Predictions of a model fitted to DFT for known or invented materials:

When amorphous Si12Ge5Te83 is calculated with an ML model of a learned potential, the density is 5.15 g/cm³.
When amorphous tantalum silicon oxide (Si/(Ta+Si) = 0.49) is calculated with an ML model of a learned potential, the density is 4.55 g/cm³.
When amorphous Ta52Si41Y7 oxide is calculated with an ML model of a learned potential, the density is 4.93 g/cm³.
When amorphous Al77Ga23 oxide is calculated with an ML model of a learned potential, the density is 3.29 g/cm³.
When amorphous Se-As-Al (16 at.% As and 9 at.% Al, balance Se) is calculated with an ML model of a learned potential, the density is 4.10 g/cm³.
We ran an ML model of a learned potential on amorphous Se-As-Ge (15 at.% As and 6 at.% Ge, balance Se) and found that its density is 4.11 g/cm³.
We ran an ML model of a learned potential on amorphous tantalum silicon aluminum strontium oxide (Si/(Ta+Si+Al+Sr) = 0.41, Al/(Ta+Si+Al+Sr) = 0.14, Sr/(Ta+Si+Al+Sr) = 0.03) and found that its density is 4.40 g/cm³.
When amorphous Ge19Se69Te12 is calculated with an ML model of a learned potential, the density is 4.23 g/cm³.
When amorphous Se-P-Si (38 at.% P and 13 at.% Si, balance Se) is calculated with an ML model of a learned potential, the density is 3.30 g/cm³.
When amorphous lanthanum aluminum silicon oxide (Al/(La+Al+Si) = 0.27, Si/(La+Al+Si) = 0.2) is calculated with an ML model of a learned potential, the density is 4.83 g/cm³.
We ran an ML model of a learned potential on amorphous Te-Ge-Si-S-As (31 at.% Ge, 19 at.% Si, 8 at.% S and 5 at.% As, balance Te) and found that its density is 4.49 g/cm³.
We ran an ML model of a learned potential on amorphous As35Ga16S36Se13 and found that its density is 3.77 g/cm³.
We ran an ML model of a learned potential on amorphous scandium silicon lanthanum oxide (Si/(Sc+Si+La) = 0.32, La/(Sc+Si+La) = 0.1) and found that its density is 3.72 g/cm³.
We ran an ML model of a learned potential on amorphous yttrium silicon lanthanum oxide (Si/(Y+Si+La) = 0.39, La/(Y+Si+La) = 0.05) and found that its density is 4.30 g/cm³.
We ran an ML model of a learned potential on amorphous S-Sb-Ge (30 at.% Sb and 11 at.% Ge, balance S) and found that its density is 3.69 g/cm³.
We ran an ML model of a learned potential on amorphous SiLaYON (30.9 at.% Si, 3.3 at.% La, 2.2 at.% Y, 50.9 at.% O and 12.7 at.% N) and found that its density is 3.00 g/cm³.
We ran an ML model of a learned potential on amorphous Ga-Te-Se-Sb (29 at.% Te, 22 at.% Se and 16 at.% Sb, balance Ga) and found that its density is 5.16 g/cm³.
When amorphous Se-As-Sb-Si (22 at.% As, 13 at.% Sb and 11 at.% Si, balance Se) is calculated with an ML model of a learned potential, the density is 4.18 g/cm³.
When amorphous TaSiLaON (15.5 at.% Ta, 8.9 at.% Si, 8.6 at.% La, 61.6 at.% O and 5.4 at.% N) is calculated with an ML model of a learned potential, the density is 6.04 g/cm³.
We ran an ML model of a learned potential on amorphous Se-Ge-Si (33 at.% Ge and 12 at.% Si, balance Se) and found that its density is 4.16 g/cm³.
When amorphous As29S71 is calculated with an ML model of a learned potential, the density is 2.69 g/cm³.
We ran an ML model of a learned potential on amorphous Sc52As44La4 oxide and found that its density is 3.99 g/cm³.
When amorphous Se-As-Te-Ge (24 at.% As, 21 at.% Te and 10 at.% Ge, balance Se) is calculated with an ML model of a learned potential, the density is 4.51 g/cm³.